These calculated values have been blurred a little, so none is exact

[approximate hybrid DFT (HSE06)] 4H-silicon carbide, carbon self-interstitial paired with vanadium at the silicon position: transition level above valence band (0/-1) = 1.87 eV
[approximate HSE06] m-HfO2, Sc-on-Hf substitution and the In-on-Hf substitution side by side: energy gain upon In_Hf(-1) + Sc_Hf(-1) → In_Hf–Sc_Hf(-2) = -0.12 eV
[approximate HSE06] Si-I, single Te atom replacing Si and the Si interstitial side by side (remark: the host may rearrange around Te_Si–Si_i(0)): binding energy with pair and constituents neutral = 2.62 eV